Estimated by a model fitted to DFT

compound  system  theory  remark  transition level below conduction band (0/-1) [eV]
m-HfO2  nearest-neighbour configuration of Co at an interstitial site and one Cu atom in an interstitial position  ML-predicted HSE06  shallow levels aren't counted  0.9